Compound; Space group; Functional; Remark; Highest Γ-point phonon frequency [cm-1]
tetragonal Sc2La2BaO7; P4_2/mnm; ML-r²SCAN; without LO-TO splitting; 698
trigonal PbSnTi4O12; P-31m; ML-r²SCAN; without LO-TO splitting; 754
trigonal Ga5Mg2Te2Se6; P-3m1; ML-r2SCAN+rVV10; without LO-TO splitting; 332
monoclinic GaNiF5; C2/c; ML-r2SCAN+U; without LO-TO splitting; 639
orthorhombic AlBaGe4O3N5; Cmc2_1; ML-r²SCAN; without LO-TO splitting; 968
Ba9Mg5Si8O30; P1; ML-r²SCAN; without LO-TO splitting; 1020
orthorhombic Zr2BeAs2O8; Amm2; ML-r2SCAN+U; without LO-TO splitting; 965
monoclinic Y2BaSiO3N2; C2/c; ML-r2SCAN+rVV10; without LO-TO splitting; 947